At the ML-DFT (r2SCAN) level, Y5Ag2Bi in #140 shows an elastic constant (C13) of 49 GPa.

According to ML-hybrid DFT (HSE06), Mg2TeS in I-42d has a refractive index of 2.12.

According to ML-DFT (r2SCAN), K2Ti2O5 in P4/mmm has a mean sound speed of 3.99 km/s.

At the ML-r²SCAN+rVV10 level, the neutral N vacancy (VN) in C2H6ClAuN7 in #2 (nitrogen-rich environment) shows a change of net moment of 1.12 μB.

At the ML-DFT (r2SCAN) level, SrAl2Ti2O8 in #147 shows an ionic permittivity of 4.8.

At the ML-DFT (r2SCAN) level, a (010) slab of Ca3(PO4)2 in #2 shows a tensile surface stress averaged over directions of 0.95 N/m.

According to ML-DFT (r2SCAN), Rb2MgCl4 in Pbam (at 300 K) has a lattice thermal conductivity (c) of 0.96 W/(m K).

At the ML-hybrid DFT (HSE06) level, a (010) slab of La2MgF8 in #12 (from the bulk band edges) shows an electron affinity of 1.02 eV.

According to ML-DFT (r2SCAN), Cs12Na28SrTl18InSe18 in #2 has a longitudinal sound speed of 2.50 km/s.

According to ML-DFT (r2SCAN), Na2SrSe2 in P-3m1 has a density of 3.50 g/cm³.

According to ML-DFT (r2SCAN), Ca2Nb2O7 in #227 has an ionic permittivity of 130.

At the ML-DFT (r2SCAN) level, NiHf2O2 in #191 shows a permittivity at 633 nm (ε2) of 9.3.

According to ML-DFT (r2SCAN), La2Ag5Al3 in P-4m2 has a colour CIELAB (L*) of 81.4.

At the ML-r²SCAN+rVV10 shifted to the HSE06 gap level, RbAuS in #15 shows a Abbe number of 13.1.

According to ML-DFT (r2SCAN), SrCu4Si2Hg2Bi3 in #221 has a wavelength (dip in reflectance) of 579 nm.

At the ML-r²SCAN+rVV10 level, Ru3Te5 in Pmn21 shows a mean interband ε2 from 800 to 2500 nm of 15.0.